Machine-learning estimates, not calculations

ML-predicted r2SCAN+rVV10 gives TaSi₂ (0001) [P6₄22]/GaSe (0001) [P6₃/mmc] (remark: this method failed a lab check: work of separation) an ideal work of separation (W_sep) of 0.6 J m⁻².
ML-predicted r2SCAN+rVV10 gives Ta₂C (011̄1) [P3̄m1]/PdF₄ (100) [Fdd2] (remark: this method failed a lab check: work of separation) an ideal work of separation (W_sep) of 5.8 J m⁻².
ML-predicted r2SCAN+rVV10 predicts that Ta₄AlC₃ (0001) [P6₃/mmc]/B₁₃C₂ (011̄5) [R3̄m] has an ideal work of separation (W_sep) of 4.5 J m⁻².
ML-predicted r2SCAN+rVV10 gives Ta (110) [Im3̄m]/TlSbTe₂ (0001) [R3̄m] (remark: this method failed a lab check: work of separation) an ideal work of separation (W_sep) of 1.7 J m⁻².
ML-predicted r2SCAN+rVV10 gives Fm-3m Ag(100) on I4/mcm Hf2Si(211) an ideal work of separation (W_sep) of 2.7 J m⁻².
ML-predicted r2SCAN+rVV10 gives WC (101̄0) [P6̄m2]/BaMg₂Sb₂ (0001) [P3̄m1] (remark: this method failed a lab check: work of separation) an ideal work of separation (W_sep) of 1.4 J m⁻².
ML-predicted r2SCAN+rVV10 predicts that InN (101̄0) [P6₃mc]/Ca₃WO₆ (001) [P2₁/c] has an ideal work of separation (W_sep) of 1.4 J m⁻².
ML-predicted r2SCAN+rVV10 gives LaVO₄ (010) [P2₁/c]/TlInTe₂ (110) [I4/mcm] an ideal work of separation (W_sep) of 0.7 J m⁻².
ML-predicted r2SCAN+rVV10 gives CeO₂ (110) [Fm3̄m]/MgO (100) [Fm3̄m] an ideal work of separation (W_sep) of 0.8 J m⁻².
ML-predicted r2SCAN+rVV10 gives Pt₂B (101̄0) [P6₃/mmc]/Ru (0001) [P6₃/mmc] an ideal work of separation (W_sep) of 4.3 J m⁻².
ML-predicted r2SCAN+rVV10 predicts that Ru₂B₃ (101̄0) [P6₃/mmc]/GeTe (110) [Fm3̄m] (remark: this method failed a lab check: work of separation) has an ideal work of separation (W_sep) of 1.8 J m⁻².
ML-predicted r2SCAN+rVV10 gives F-43m ZnTe(110) on R-3m KYS2(10-14) an ideal work of separation (W_sep) of 0.4 J m⁻².